# Output of a DFT surrogate for real and hypothetical materials

We ran ML-DFT (r2SCAN) on Ti3MgO (Cmcm, no. 63) and found that its elastic stiffness constant C12 is 83 GPa.
When RbBaNbO4 (P2_12_12_1, no. 19) (T/K = 300) is calculated with ML-DFT (r2SCAN), the thermal diffusivity of the lattice is 0.51 mm²/s.